Machine-learning estimates for materials that may not exist:

Compound, Theory, Remark, Formation energy [eV/atom]
amorphous Hf69Si16Sc15 oxide, ML-r²SCAN+rVV10, a learned potential made the glass, -3.6